Surrogate-model predictions

Calculations on an interstitial Na atom and one K atom in an interstitial position side by side in silicon with ML-predicted HSE06 (remark: shallow levels aren't counted) yield a +2/+1 thermodynamic level below the CBM of 0.02 eV. Calculations on Cl at a site normally held by O with the Al_Ti substitutional defect as its nearest neighbour in rutile TiO2 with estimated HSE06 (remark: shallow levels aren't counted) yield a transition level below conduction band (+3/+2) of 2.99 eV.